These calculated values have been blurred a little, so none is exact

approximate HSE06 run on ZB InP, Be on In's site next to Sn on In's site finished: binding energy for Be_In(-1) + Sn_In(+1) → Be_In–Sn_In(0) = 0.46 eV
approximate HSE06 run on 4H-SiC, B_C-Ga_Si complex finished: pair binding energy at total charge 0 = 1.29 eV
approximate HSE06 run on sapphire (Al2O3), nearest-neighbour pair of the Y-on-Al substitution and the C-on-O substitution (remark: C_O–Y_Al(+4) may not be converged; the host may rearrange around C_O–Y_Al(+4); C_O(+4) may not be converged) finished: binding energy of the complex formed via C_O(+4) + Y_Al(0) → C_O–Y_Al(+4) = 0.65 eV
approximate HSE06 run on HfO2 (Pca21), Mg substituting for Hf paired with Ti at a site normally held by Hf at nearest-neighbour distance (remark: Mg_Hf–Ti_Hf(-4) may not be converged) finished: binding energy (Fermi level at the conduction band's bottom) = -0.88 eV
approximate HSE06 run on β-Ga2O3, Ca_Ga substitutional defect and the Ga_i defect side by side finished: association energy for Ca_Ga(-1) + Ga_i(+3) → Ca_Ga–Ga_i(+2) = 1.55 eV
approximate HSE06 run on wurtzite AlN (P63mc), Zr_Al substitutional defect and substitutional Ge on the Al site on neighbouring sites finished: binding energy in the neutral charge state = 1.63 eV
approximate HSE06 run on HfZrO4 (Pc), Sc_Hf-W_Hf pair, an ordered alloy (remark: some electrons of Sc_Hf–W_Hf(-4) may be the host's own; some electrons of W_Hf(-3) may be the host's own) finished: binding energy of the pair in charge state -4 = -0.47 eV
approximate HSE06 run on wurtzite GaN (P63mc), nearest-neighbour pair of Ge at a site normally held by Ga and Ca on the Ga sublattice finished: association energy for Ca_Ga(0) + Ge_Ga(+1) → Ca_Ga–Ge_Ga(+1) = 0.4 eV
approximate HSE06 run on diamond, O_C-S_C complex finished: binding energy of the complex formed via O_C(0) + S_C(+1) → O_C–S_C(+1) = 4.51 eV